Surrogate-model predictions

| compound | space group | case | method | remark | transition level above valence band (+2/+1) [eV] |
|---|---|---|---|---|---|
| 4H-SiC | P63mc | N on Si's site next to interstitial Li | ML-predicted HSE | shallow levels aren't counted | 1.1 |